# Approximate values from a learned model for possibly hypothetical materials (not first-principles results)

In2S3Ti5 (space group R-3m) was studied in ML-GGA-PBEsol, where its room-temperature resistivity equals 72 μΩ-cm. InLa3S4 (space group Cmmm) was studied in ML-r²SCAN, where its room-temperature resistivity equals 64 μΩ-cm. AlFe2Ni3 (space group P42/mnm) was studied in ML-r²SCAN, where its room-temperature resistivity equals 6.9 μΩ-cm. Within ML-r²SCAN, Ni4Sb3Se5 (space group R3) is found to have a room-temperature resistivity of 42.3 μΩ-cm. CuGa5Ti2 (space group I4/mmm) was studied in ML-r²SCAN, where its room-temperature resistivity equals 14.9 μΩ-cm. HfNi16P12Ti7 (space group P1) was studied in ML-r²SCAN, where its room-temperature resistivity equals 123 μΩ-cm. Ca3CoCs2MnTe8 (space group P-31m) was studied in ML-r²SCAN, where its room-temperature resistivity equals 116 μΩ-cm. Within ML-r²SCAN, As2CuZr (space group P4/nmm) is found to have a room-temperature resistivity of 26.3 μΩ-cm. Within ML-r²SCAN, Mg2N4Sc3 (space group R-3m) is found to have a room-temperature resistivity of 26.2 μΩ-cm. Sr15V3Cu5As2N15 (space group P63/m) was studied in ML-r²SCAN, where its room-temperature resistivity equals 105 μΩ-cm. InNi6Te2 (space group I4mm) was studied in ML-r²SCAN, where its room-temperature resistivity equals 27.5 μΩ-cm. Within ML-r²SCAN, B2LaNi5 (space group Immm) is found to have a room-temperature resistivity of 20.4 μΩ-cm.